A fitted model's guesses for known or invented materials (not simulated directly).

Calculations on interstitial H in Zn2SeS [P3m1] (in the growth that favours it most) with ML-r2SCAN+rVV10 with HSE06 band edges (remark: further charges may be stable) yield a defect formation energy with EF halfway between the VBM and CBM of 2.09 eV.
With ML-r2SCAN with hybrid band edges, we obtain for Sc0.7Er0.3O1.5 in contact with single-layer MoSe2 (remark: a learned potential made the glass; this method failed a lab check; 4f levels left out) a conduction-band offset ΔEc (Sc0.7Er0.3O1.5 relative to MoSe2) of 2.67 eV.
With ML-r²SCAN, we obtain for Bi5Sb3F24 [Pmmn] a hole mass of 4.6 m₀.
With an ML model of a learned potential, we obtain for melt-quenched amorphous Si-Sc-Al-Ti-O (cation ratio Si:Sc:Al:Ti = 46:24:15:15) a ρ of 2.81 g/cm3.
With ML-r²SCAN, we obtain for a-SiO2/a-HfO2 (oxide layer: 50% Al + 50% Mo) (remark: a learned potential made the glass; this method failed a lab check; the HfO2 is largely crystalline) a ΔVt of 0.028 V.
Calculations on RuIrTa2S8 [P2] with ML-HSE06 yield a predicted bandgap of 0.00 eV.
With ML-r²SCAN, we obtain for In and P on each other's sites in In7GaP8 [P4/mmm] (charge: 0) a formation energy of a close antisite pair of 1.84 eV.
With ML-r²SCAN, we obtain for Mg9Au2Ga [P4/mmm] a ΔEf of -0.26 eV per atom.